Estimated by a model fitted to DFT

According to ML-estimated r2SCAN+rVV10, cubic YSe (100) deposited on hexagonal MoS₂ (0001) (remark: this method failed a lab check: work of separation) has a work of separation W_sep of 0.9 J/m^2.

According to ML-estimated r2SCAN+rVV10, face-centered cubic Pt (110) deposited on MgCu2-type HfMo₂ (110) has a work of separation W_sep of 5.76 J/m^2.

According to ML-estimated r2SCAN+rVV10, cubic Laves phase YRh₂ (111) deposited on L12 VRh₃ (110) has a work of separation W_sep of 4.53 J/m^2.

According to ML-estimated r2SCAN+rVV10, β-Co (111) deposited on tetragonal TaRu (101) has a work of separation W_sep of 4.6 J/m^2.